Output of a DFT surrogate for real and hypothetical materials (not calculations)

* P63/mmc Tl(0001) on P-3m1 PtSe2(0001): ML-r²SCAN+rVV10 (remark: this method failed a lab check) work of separation 0.7 J/m²